Surrogate-model predictions

ZnO [P63mc], P migration by the interstitial mechanism, wurtzite, charge +1 by ML-r2SCAN => migration barrier 1.16 eV
wurtzite AlN [P63mc], complex of Zr at an Al site and a K atom at an interstitial site by estimated HSE06 (remark: shallow levels aren't counted) => thermodynamic +1/0 level above the valence band 4.45 eV
Hf0.5Zr0.5O2 in hafnia's polar orthorhombic form, with Hf and Zr in alternate (001) planes, Al on Zr's site next to Mg on Zr's site by ML-HSE06 => binding energy for Al_Zr(-1) + Mg_Zr(0) → Al_Zr–Mg_Zr(-1) 1.23 eV
4H-SiC, C_Si-Cu_i complex by estimated HSE06 => energy lowering upon pairing, C_Si(0) + Cu_i(-1) → C_Si–Cu_i(-1) 1.47 eV
zinc-blende GaAs [F-43m], complex of a potassium atom at an interstitial site and a Li_i interstitial by ML-predicted HSE06 => binding energy (positive if they attract) (Fermi level at mid-gap) -0.24 eV
β-Ga2O3, boron replacing a gallium atom paired with a Cl_O substitution by ML-predicted HSE06 (remark: shallow levels aren't counted) => ε(+2/+1) referenced to the valence band edge 0.13 eV
monoclinic ZrO2, single P atom replacing O immediately neighbouring the Co interstitial by ML-predicted HSE06 (remark: shallow levels aren't counted) => transition level above valence band (0/-1) 4.2 eV
silicon, H on Si's site next to interstitial Cr by ML-predicted HSE06 (remark: shallow levels aren't counted) => 0/-1 level, VBM-referenced 0.9 eV
monoclinic HfO2, one Na atom in place of a host Hf atom with Cu at an interstitial site as its nearest neighbour by ML-HSE06 => binding energy (attraction positive) for Na_Hf(-3) + Cu_i(-1) → Na_Hf–Cu_i(-4) 0.05 eV
cubic Y2O3 [Ia-3], Mg occupying one Y site and the N interstitial on neighbouring sites by ML-predicted HSE06 => binding energy (positive if they attract) (Mg_Y(-1) + N_i(-3) → Mg_Y–N_i(-4)) -0.66 eV
In2O3 [Ia-3], N_O with a neighbouring V_O carrying total charge -1, bixbyite by ML-estimated r2SCAN => migration barrier 2.31 eV
zircon, ZrSiO4, B-on-Si substitution immediately neighbouring K occupying one Si site by ML-HSE06 (remark: shallow levels aren't counted) => ε(0/-1) − E_V 1.73 eV
wurtzite GaN [P63mc], tellurium replacing a nitrogen atom beside magnesium in place of one gallium atom by estimated HSE06 (remark: shallow levels aren't counted) => CBM-referenced depth of ε(+3/+2) 3.08 eV
alpha-quartz GeO2, C on O's site next to S on O's site by ML-estimated HSE06 (remark: shallow levels aren't counted) => +3/+2 level relative to the VBM 0.75 eV
Al2O3, Ge atom at an interstitial site carrying total charge +2, θ-phase by surrogate HSE06 => migration barrier 0.88 eV
α-quartz SiO2 [P3221], C on Si's site next to Se on O's site by surrogate HSE06 => binding energy (positive if they attract) (C_Si(0) + Se_O(+1) → C_Si–Se_O(+1)) 1.51 eV
Si2N2O [No. 36], defect pair of vanadium at an interstitial site and substitutional Cd on the Si site by ML-predicted HSE06 hybrid DFT => binding energy E_b (energy cost of separating the pair) for E_F = E_v + E_g/2 2.33 eV
HfSiO4 [I41/amd], La on the Hf site paired with Nb at a Hf site by ML-HSE06 => neutral binding energy 3.64 eV
InGaZnO4 [P2/m], substitutional As on the Zn site and W substituting for In on neighbouring sites, an ordered alloy by estimated HSE06 => binding energy for all-neutral constituents -0.15 eV
zinc-blende ZnTe, In_Zn-K_i complex by surrogate HSE06 => binding energy in the neutral charge state -0.1 eV
rutile SnO2 [P42/mnm], first-neighbour pair formed by the Be interstitial and one Mn atom in an interstitial position by estimated HSE06 (remark: shallow levels aren't counted) => +2/+1 charge-state transition energy above the VBM 2.6 eV
zincblende InP, defect pair of the vanadium interstitial and the nitrogen interstitial by surrogate HSE06 (remark: shallow levels aren't counted) => E(+/0) - E_VBM 0.88 eV
zinc-blende GaSb, complex of an empty Ga lattice site and a single Co interstitial at nearest-neighbour separation by ML-HSE06 => binding energy for all-neutral constituents 1.48 eV